# Predictions of a model fitted to DFT for possibly hypothetical materials (not simulated directly)

## crystalline Sc₃Ni gate electrode on ZrO₂, with 2 O/nm² at the interface
ML-r²SCAN results
remark: a learned potential made the glass; this method failed a lab check
effective work function (EWF): 3.47 eV

## (011̄5)-oriented Ti₃W₄C₇ surface in R3̄m, rhombohedral
ML-r²SCAN results
E_surf: 3.23 J/m^2

## Ag₂HBr₄ in P1̄, triclinic
ML-HSE results
predicted Eg: 0.09 eV

## amorphous H52La44Ti4 at 2.091 g/cm³
ML-r²SCAN results
remark: a learned potential made the glass
static k value: 16.5

## SrMg₂Bi₂(0001) [P3̄m1]/Si(100) [Fd3̄m] interface, coincidence cell 3
ML-r2SCAN+rVV10 results
remark: this method failed a lab check
work per unit area to separate the interface into two free surfaces: 1.21 J/m^2

## Zr6BiAs3P2 in C2/m
ML-r2SCAN+rVV10 results
plasma frequency: 3.07 eV

## film of LaGaO₃(100) [Pnma] on ZnS(110) [F4̄3m]
ML-r2SCAN+rVV10 with HSE06 band edges results
valence-band offset (LaGaO₃ minus ZnS): -2.14 eV

## (1 0 1̄)-oriented Ba₃AuAs surface in C2/m, monoclinic
ML-r2SCAN+rVV10 results
E_surf: 0.43 J/m^2